Rough figures, taken from calculations and perturbed at random

According to approximate HSE06, Si on Al's site next to Zr on Al's site in w-AlN has a complex binding energy, Si_Al(+1) + Zr_Al(-1) → Si_Al–Zr_Al(0) of 0.77 eV.
According to approximate HSE06, the first-neighbour pair formed by a vacancy on the O sublattice and Al substituting for Y in cubic Y2O3 has a binding energy evaluated at the host's own trapped hole's level of 0 eV.
At the approximate HSE06 level, the nearest-neighbour configuration of the Zr_Si substitutional defect and the Si vacancy in alpha-quartz SiO2 (P3221) (remark: a lower state of Zr_Si–v_Si(+1) may be missing; Zr_Si–v_Si can rearrange into a lower defect) shows a ε(+1/0) referenced to the valence band edge of 0.68 eV.
According to approximate HSE06, a single C atom replacing O paired with Hf substituting for Al at nearest-neighbour distance in α-Al2O3 (remark: C_O–Hf_Al(+7) may not be converged; the host may rearrange around C_O–Hf_Al(+7); C_O(+6) may not be converged) has a binding energy when E_F lies at the valence band's top of -1.68 eV.